# Estimates from a network trained on simulations for possibly hypothetical materials

- LiS$_{2}$Sb (space group R-3m, rhombohedral): ML-HSE06 with spin-orbit coupling predicted band gap 1.2 eV
- OSi$_{2}$Te$_{3}$Y$_{6}$ (space group C2/m, monoclinic): ML-HSE predicted band gap 0.0 eV
- O$_{4}$Y$_{2}$Zn (space group C2/m, monoclinic): ML-HSE predicted band gap 4.6 eV
- CdOSrTe (space group P4/nmm, tetragonal): ML-HSE06+D3 predicted band gap 2.1 eV